# Predictions of a model fitted to DFT for known or invented materials (not first-principles results)

Within ML-r2SCAN+rVV10, the (001) Ba5Sb3Br surface [I4/mcm] (from the bulk band edges) is found to have a VBM depth below vacuum of 3.4 eV. Within ML-r2SCAN, Zn5Si3VN9 [P21] is found to have a bulk modulus of 199 GPa. the (010) Tb2CuSn4O12 surface [P-1] (from the bulk band edges) was studied in ML-HSE06 (remark: 4f levels left out), where its VBM depth below vacuum equals 8.0 eV. amorphous ZrO2-TiO2-HfO2 (35 mol% TiO2 and 16 mol% HfO2, balance ZrO2) was studied in ML-r2SCAN+rVV10 (remark: a learned potential made the glass), where its density ρ equals 5.7 g cm⁻³. Within ML-r2SCAN+rVV10 with HSE06 band edges, a S_{i} center in Zn3In2S6 [P3m1] (remark: further charges may be stable) is found to have a (0/1+) CTL above the VBM of 0.4 eV. AlTiSe3 [Pnma] was studied in ML-r2SCAN+rVV10, where its G equals 19 GPa. Within ML-r2SCAN with HSE06 band edges, an O_{N} center in Mg2TaN3 [C2/m] (remark: further charges may be stable) is found to have a (0/1+) CTL above the VBM of 2.1 eV. Within ML-r2SCAN with HSE06 band edges, P on O's site in MgGe2O5 [P-1] (remark: further charges may be stable) is found to have a (0/1+) CTL above the VBM of 3.0 eV. Within ML-r2SCAN, the (010) NaInP2Se6 surface [Fdd2] is found to have a surface energy per unit area of 0.2 J/m2. SrGeSe2 [Pmn21] was studied in ML-r2SCAN, where its electron effective mass m* equals 0.4 m₀. MnFeSi2Sb2 [I4/mmm] was studied in ML-r2SCAN, where its estimated bandgap energy equals 0.0 eV. Ti3Rh5/SiGe (001) was studied in ML-r2SCAN, where its interface energy equals 0.3 J/m2. Within ML-r2SCAN with HSE06 band edges, Mo3Os/β-Ga2O3 (-201) (remark: this method failed a lab check) is found to have an electron Schottky barrier of 0.1 eV. Within ML-r2SCAN, KAl5S8 [C2/m] is found to have a hole eff. mass of 1.1 m₀. Within ML-r2SCAN, a dilute Au solute in Nb [Im-3m] is found to have a heat of solution with respect to the pure elemental solute of -0.7 eV. copper (001)/strontium fluoride (110) was studied in ML-r2SCAN+rVV10 with HSE06 band edges, where its electron Schottky barrier equals 3.8 eV. a β-Ga1.5Al0.5O3/β-Al1.25In0.25Ga0.5O3 heterostructure on β-Al1.25Ga0.75O3(001) was studied in an ML model of a dielectric-dependent hybrid+SOC (remark: this method failed a lab check), where its CBO (β-Al1.25In0.25Ga0.5O3 − β-Al0.5Ga1.5O3) equals 0.2 eV. Within ML-r2SCAN+rVV10 with HSE06 band edges, a Zn_{Cd} center in CdIn4As4S [R3m] (at the defect's most favorable μ limit) (remark: further charges may be stable) is found to have a defect formation enthalpy with the Fermi energy at midgap of 0.3 eV. PdBi2/monolayer molybdenum ditelluride was studied in ML-r2SCAN+rVV10 with HSE06 band edges (remark: this method failed a lab check), where its electron Schottky barrier equals 0.4 eV. Within ML-r2SCAN+rVV10 with HSE06 band edges, zircon-type hafnium silicate (100) grown on tetragonal Zr3GeO8 (001), coincidence cell 2 is found to have a VBO (HfSiO4 − Zr3GeO8) of -0.2 eV. the (10-10) Ti6CoAl2 surface [P-62m] was studied in ML-r2SCAN, where its ΔE_ads(OOH) at the r²SCAN level equals 1.4 eV. CsV18Se9O6 [P-31m] was studied in ML-r2SCAN, where its bulk modulus equals 46 GPa. Ba2Ca3GaRh9Au3 [Cmmm] was studied in ML-r2SCAN, where its estimated bandgap energy equals 0.0 eV. Within ML-HSE06, an O_{Te} center in ordered SnTe0.5Se0.5 [Pm] (remark: further charges may be stable) is found to have a (1-/0) CTL above the VBM of 0.3 eV.